## tetragonal AgCaIn6 (No. 123)
ML-r²SCAN results
700–1350 nm absorption cross section per volume of a sphere in water in the small-particle limit: 3.34 μm²/μm³

## monoclinic NiRh2Sb3 (No. 12)
ML-r2SCAN+rVV10 results
700–1350 nm absorption cross section per volume of a sphere in water in the small-particle limit: 5.22 μm²/μm³

## rhombohedral ordered Ca0.75Sr0.25Sn (No. 166)
ML-r²SCAN results
700–1350 nm absorption cross section per volume of a sphere in water in the small-particle limit: 6.04 μm²/μm³

## monoclinic ordered ZnGa1.5Al0.5 (No. 12)
ML-r²SCAN results
700–1350 nm absorption cross section per volume of a sphere in water in the small-particle limit: 1.69 μm²/μm³

## hexagonal SiTa2Y2 (No. 186)
ML-r2SCAN+rVV10 results
700–1350 nm absorption cross section per volume of a sphere in water in the small-particle limit: 5.07 μm²/μm³

## PtSCl (P21/m)
ML-r²SCAN results
700–1350 nm absorption cross section per volume of a sphere in water in the small-particle limit: 5.46 μm²/μm³

## MgHfPdZn (F-43m)
ML-r²SCAN results
700–1350 nm absorption cross section per volume of a sphere in water in the small-particle limit: 5.85 μm²/μm³

## tetragonal Co2ErSi2 (No. 139)
ML-r²SCAN results
700–1350 nm absorption cross section per volume of a sphere in water in the small-particle limit: 6.34 μm²/μm³

## orthorhombic Ag6Pd8Sr3 (No. 69)
ML-r²SCAN results
700–1350 nm absorption cross section per volume of a sphere in water in the small-particle limit: 5.51 μm²/μm³

## monoclinic MnTaTi (No. 12)
ML-r²SCAN results
700–1350 nm absorption cross section per volume of a sphere in water in the small-particle limit: 3.83 μm²/μm³

## rhombohedral Ag2Pd7Y3 (No. 166)
ML-r²SCAN results
700–1350 nm absorption cross section per volume of a sphere in water in the small-particle limit: 4.67 μm²/μm³

## cubic Cd3Si4 (No. 200)
ML-r²SCAN results
700–1350 nm absorption cross section per volume of a sphere in water in the small-particle limit: 3.52 μm²/μm³

## orthorhombic Cu5GaGe3HfZr2 (No. 38)
ML-r²SCAN results
700–1350 nm absorption cross section per volume of a sphere in water in the small-particle limit: 4.81 μm²/μm³

## cubic ordered Ga0.75Al0.25 (No. 221)
ML-r²SCAN results
700–1350 nm absorption cross section per volume of a sphere in water in the small-particle limit: 0.544 μm²/μm³

## Ca2IrSn8 (P4/mmm)
ML-r²SCAN results
700–1350 nm absorption cross section per volume of a sphere in water in the small-particle limit: 2.52 μm²/μm³

## rhombohedral C3ClSTa4 (No. 160)
ML-r²SCAN results
700–1350 nm absorption cross section per volume of a sphere in water in the small-particle limit: 6.26 μm²/μm³

## rhombohedral Ga4NPt2Rh (No. 166)
ML-r²SCAN results
700–1350 nm absorption cross section per volume of a sphere in water in the small-particle limit: 6.98 μm²/μm³

## cubic Ag7Cd16Na6 (No. 225)
ML-r²SCAN results
700–1350 nm absorption cross section per volume of a sphere in water in the small-particle limit: 2.59 μm²/μm³

## cubic Al4NiRu3 (No. 229)
ML-r²SCAN results
700–1350 nm absorption cross section per volume of a sphere in water in the small-particle limit: 8.9 μm²/μm³

## tetragonal Au4BaCaRuSi8 (No. 123)
ML-r²SCAN results
700–1350 nm absorption cross section per volume of a sphere in water in the small-particle limit: 5.91 μm²/μm³

## Hf3GeO (Cmcm)
ML-r²SCAN results
700–1350 nm absorption cross section per volume of a sphere in water in the small-particle limit: 5.24 μm²/μm³

## V3Ga4Sb6P6Ru10 (I4/mmm)
ML-r²SCAN results
700–1350 nm absorption cross section per volume of a sphere in water in the small-particle limit: 3.66 μm²/μm³

## Fe2YInO (P4/mmm)
ML-r2SCAN+rVV10 results
700–1350 nm absorption cross section per volume of a sphere in water in the small-particle limit: 5.72 μm²/μm³

## orthorhombic Ag2Al6Cu (No. 71)
ML-r²SCAN results
700–1350 nm absorption cross section per volume of a sphere in water in the small-particle limit: 7.08 μm²/μm³

## Sr2La5Y5Co2Pd6 (P212121)
ML-r²SCAN results
700–1350 nm absorption cross section per volume of a sphere in water in the small-particle limit: 5.94 μm²/μm³

## Al2Ga5Fe (I4/mmm)
ML-r²SCAN results
700–1350 nm absorption cross section per volume of a sphere in water in the small-particle limit: 2.31 μm²/μm³

## La2RhC (Immm)
ML-r2SCAN+rVV10 results
700–1350 nm absorption cross section per volume of a sphere in water in the small-particle limit: 6.70 μm²/μm³

## trigonal C30RbV28 (No. 143)
ML-r²SCAN results
700–1350 nm absorption cross section per volume of a sphere in water in the small-particle limit: 5.25 μm²/μm³

## tetragonal AlNSc2Zr (No. 123)
ML-r²SCAN results
700–1350 nm absorption cross section per volume of a sphere in water in the small-particle limit: 3.40 μm²/μm³

## tetragonal GaMn2Ti3 (No. 123)
ML-r²SCAN results
700–1350 nm absorption cross section per volume of a sphere in water in the small-particle limit: 2.74 μm²/μm³

## Co7Al5 (P63/mcm)
ML-r²SCAN results
700–1350 nm absorption cross section per volume of a sphere in water in the small-particle limit: 4.81 μm²/μm³

## CaNiSiN (P4/nmm)
ML-r²SCAN results
700–1350 nm absorption cross section per volume of a sphere in water in the small-particle limit: 11.6 μm²/μm³